La₀.₆Si₀.₃₂Y₀.₀₈O₁.₁₀₇N₀.₃₆₉ glass by ML-r2SCAN meta-GGA (remark: a learned potential made the glass) => formation energy per atom -2.93 eV atom⁻¹
Ni14Te3Rh7Se8S14 in I-4 by ML-HSE06 hybrid DFT => predicted energy band gap 0.00 eV